Surrogate-model predictions for real and hypothetical materials (not calculations):

[ML-DFT-r2SCAN] HfGa [Cmcm], (001) surface: average surface stress (fxx + fyy)/2 (positive in tension) = 1.9 N/m
[ML-r2SCAN + spin-orbit coupling] Au3Ba7H17 [P31c, No. 159]: CB spin splitting = 0 meV